Estimates for ideal, clean interfaces

With ML-predicted r2SCAN+rVV10, we obtain for P63mc AlN(10-10) on Pnma BaBr2(101) a separation work of 0.9 J/m^2.
With ML-predicted r2SCAN+rVV10, we obtain for a NbAu2(10-10)/palladium(111) stack a separation work of 5.1 J/m^2.
With ML-predicted r2SCAN+rVV10, we obtain for a LaNi2(111)/niobium diantimonide (001) stack a separation work of 2.4 J/m^2.
With ML-predicted r2SCAN+rVV10, we obtain for an erbium oxyselenide (01-11)/indium fluoride (01-12) stack a separation work of 1.2 J/m^2.
Calculations on Pm-3m TiIr3(110) on Fm-3m RbF(100) with ML-predicted r2SCAN+rVV10 (remark: this method failed a lab check: work of separation) yield a separation work of 0.6 J/m^2.
Calculations on a FeCo(110)/potassium hexachlorostannate (100) stack with ML-predicted r2SCAN+rVV10 (remark: this method failed a lab check: work of separation) yield a separation work of 0.4 J/m^2.
Calculations on a ZrRu(110)/iron(II) fluoride (101) stack with ML-predicted r2SCAN+rVV10 (remark: this method failed a lab check: work of separation) yield a separation work of 2.3 J/m^2.
Calculations on a PdCoO2(0001)/tantalum dioxide (100) stack with ML-predicted r2SCAN+rVV10 yield a separation work of 2.9 J/m^2.
With ML-predicted r2SCAN+rVV10, we obtain for a gallium arsenide (110)/Bi2In4S9(001) stack a separation work of 1 J/m^2.
Calculations on a film of aluminum(111) on tantalum carbide (001) (rock salt type) with ML-predicted r2SCAN+rVV10 (remark: this method has passed no lab check, and failed one on pairs that react) yield an ideal work of separation (W_sep) of 1.8 J/m^2.
Calculations on a scandium niobate (010)/cadmium diphosphide (010) stack with ML-predicted r2SCAN+rVV10 yield a separation work of 0.6 J/m^2.
Calculations on a beryllium telluride (110)/InGaN2(010) [wurtzite (10-10)] stack with ML-predicted r2SCAN+rVV10 yield a separation work of 2 J/m^2.
Calculations on I4/mcm Zr2Ni(101) on Pm-3n Nb3Au(100) with ML-predicted r2SCAN+rVV10 yield a separation work of 4 J/m^2.
With ML-predicted r2SCAN+rVV10, we obtain for I4/mmm MoSi2(001) on Pm-3m TiRe(100) a separation work of 6.9 J/m^2.
Calculations on a LuRh2(110)/strontium(0001) stack with ML-predicted r2SCAN+rVV10 yield a separation work of 2.6 J/m^2.
With ML-predicted r2SCAN+rVV10, we obtain for an iron rhodium (100)/potassium bismuth sulfide (10-14) stack (remark: this method failed a lab check: work of separation) a separation work of 2.7 J/m^2.
With ML-predicted r2SCAN+rVV10, we obtain for a niobium(110)/gallium(III) sulfide (010) stack (remark: this method failed a lab check: work of separation) a separation work of 2.1 J/m^2.
Calculations on a LaRu2(110)/tantalum hemicarbide (01-11) stack with ML-predicted r2SCAN+rVV10 yield a separation work of 4 J/m^2.
Calculations on CuPd(110) on NiSi(011) (MnP structure) with ML-predicted r2SCAN+rVV10 (remark: this method has passed no lab check, and failed one on pairs that react) yield an ideal work of separation (W_sep) of 3.6 J/m^2.
Calculations on P63/mcm Zr5Ge3(10-10) on Ibam SiS2(010) with ML-predicted r2SCAN+rVV10 (remark: this method failed a lab check: work of separation) yield a separation work of 1.7 J/m^2.
Calculations on a hafnium dihydride (112)/beryllium(10-10) stack with ML-predicted r2SCAN+rVV10 yield a separation work of 2.7 J/m^2.
Calculations on a tin(110)/yttrium hexaboride (110) stack with ML-predicted r2SCAN+rVV10 yield a separation work of 1.5 J/m^2.
Calculations on a tantalum nitride (11-20) (P-62m)/dititanium carbide (110) stack with ML-predicted r2SCAN+rVV10 yield a separation work of 4.4 J/m^2.
With ML-predicted r2SCAN+rVV10, we obtain for P-3m1 La2O2S(0001) on P63mc CdS(10-10) a separation work of 0.9 J/m^2.
With ML-predicted r2SCAN+rVV10, we obtain for a Ba2ZnBi2(010)/trigonal germanium dioxide (10-11) stack a separation work of 1.3 J/m^2.
Calculations on P63/mmc Ti3Al(0001) on P63/mmc WS2(0001) with ML-predicted r2SCAN+rVV10 (remark: this method failed a lab check: work of separation) yield a separation work of 1.4 J/m^2.
With ML-predicted r2SCAN+rVV10, we obtain for a film of gold(111) on lanthanum indate (010) (orthorhombic perovskite type) (remark: this method failed a lab check: a work of adhesion's change between two substrates) an ideal work of separation (W_sep) of 1.5 J/m^2.
With ML-predicted r2SCAN+rVV10, we obtain for a TaRu(101)/Pt2Ge(10-11) stack a separation work of 4.1 J/m^2.
With ML-predicted r2SCAN+rVV10, we obtain for Pnma Pt3Ge2(100) on R-3m BaGeF6(10-10) (remark: this method failed a lab check: work of separation) a separation work of 0.4 J/m^2.
With ML-predicted r2SCAN+rVV10, we obtain for P63/mmc La(0001) on I4/mcm RbN3(001) (remark: this method failed a lab check: work of separation) a separation work of 0.9 J/m^2.
With ML-predicted r2SCAN+rVV10, we obtain for a ZrIr3(111)/palladium(100) stack a separation work of 4.4 J/m^2.
With ML-predicted r2SCAN+rVV10, we obtain for a titanium(10-10)/FeAl3Si2(100) stack a separation work of 3.9 J/m^2.